Estimates, from a fitted model

For each compound: ML-estimated volume per atom [Å^3]; ML-estimated formation enthalpy per atom [eV/atom]; ML-estimated thermal conductivity [W m⁻¹ K⁻¹]
CsH5C2S2O3 = 14.2 -0.77 1.1
chromium lead calcium sulfide (Cr3Pb1.85Ca0.15S2) = 19.2 -0.51 1.4
Rb4BeZn3Ge4Se14 = 28 -0.84 0.75
cesium palladium bromide (Cs2PdBr4) = 42 -1.44 0.79
potassium lithium sodium antimonide (K2LiNa6Sb3) = 29 -0.57 1.2
Be4SeO7 = 9.6 -2.35 9
magnesium rhenium osmium hydride (Mg3Re0.7Os0.3H7) = 9.7 -0.26 2.9
niobium iron oxide (NbFeO2) = 11.5 -2.00 10
Ag6Te7Si2 = 28 -0.15 0.35
Nd2Mn4Te5Cl2O19 = 14.7 -1.91 1.9
intermetallic AlCd2Ag = 18.9 -0.06 65
Sb2H6C3Cl14O = 21 -0.51 0.79
terbium platinum gallium sulfide (Tb3PtGaS7) = 21 -1.70 1.2
Mo3Sb4O12 = 14.1 -1.71 3.5
AgSn3As2Cl3 = 26 -0.58 0.77
TeZn16 = 16.3 -0.12 41
Ga0.9866Ta0.8934Nb0.098Sb0.002Cr0.02O4 = 10.8 -2.73 3.2
Gd2GeSe5 = 24 -1.44 0.9
K3MoBrO4 = 21 -2.14 1.3
RbNa0.03Ag0.97F4 = 17.9 -1.85 1.1
Rb2Cr4CaH4O16 = 14.7 -1.80 1.5
cubic terbium ruthenium bromide (Tb3RuBr3) (space group I4132) = 27 -1.50 0.9
yttrium tin sulfide (Y2Sn2S5) = 24 -1.49 1.2
K2LiBMo3O12 = 14.9 -2.22 1.5